Machine-learning estimates, not calculations

film of cubic Ir$_{2}$P(100) on hexagonal BaAgP(10$\bar{1}$0) | ML-estimated r2SCAN+rVV10 (remark: this method failed a lab check: work of separation) | work of separation: 2.6 J/m²